Predictions of a model fitted to DFT (not calculations)

In0.4375Ga0.5625As0.625P0.375/ZnCdS (Zn content 43.75%) heterojunction, pseudomorphic on Ge(110) / ML-HSE06 + spin-orbit coupling (remark: this method failed a lab check) / hole barrier from the first layer into the second 1.47 eV
orthorhombic Pd8Cu9 (Immm, orthorhombic), (110) surface plane / ML-r²SCAN / work function 4.90 eV
glassy SiAlOxNy (Si:Al = 57:43, O:N = 67:33) / ML-r2SCAN with HSE06's shift (remark: a learned potential made the glass; this method failed a lab check) / estimated Tauc gap 5.41 eV
orthorhombic MgSiAs2 (Pmc2_1, orthorhombic) / ML-r2SCAN+rVV10 / shear modulus 29.4 GPa
glassy HfBiBOxNy (Hf:Bi:B = 78:14:8, O:N = 24:76) / ML-r2SCAN with HSE06's shift (remark: a learned potential made the glass; this method failed a lab check) / estimated Tauc gap 2.71 eV
Ca0.6Si0.4O1.4 on a GaN substrate / ML-r2SCAN with hybrid band edges (remark: a learned potential made the glass; this method failed a lab check) / electron barrier 2.45 eV
orthorhombic SrCuS2 (Cmcm, orthorhombic) / ML-r²SCAN / shear modulus 23.7 GPa
tetragonal Be2Cd15Hg2Po3S16 (P422, tetragonal) / ML-r2SCAN+rVV10 / mean electron effective mass 0.156 m_e
triclinic K3Rb2Ga5Se10O40 (P-1, triclinic) / ML-r²SCAN / static dielectric constant 7.4
rhombohedral Rb2Zn3ScF12 (R-3m, rhombohedral) / ML-r²SCAN (remark: without LO-TO splitting) / highest zone-center phonon frequency 531 cm-1
monoclinic Sn4GeSe6 (Cc, monoclinic), (22-1) surface plane / ML-r2SCAN+rVV10 / ionization energy 5.09 eV
tetragonal LaAg2Pd6Au15 (I4mm, tetragonal) / ML-r²SCAN / estimated band gap 0.00 eV